Estimates for ideal, clean interfaces

| Formula | Functional | Work of separation [J/m^2] |
|---|---|---|
| TbMg (111) grown on Ti₂AlN (0001) | ML-predicted r2SCAN+rVV10 | 2.7 |
| SiS₂ (110) grown on BaO (100) | ML-predicted r2SCAN+rVV10 | 0.2 |